Machine-learning estimates, not calculations

We ran surrogate r²SCAN+rVV10 on Fm-3m Co2MnSi(110) on I4/mmm Pt2Si(101) and found that its separation work is 3.16 J/m².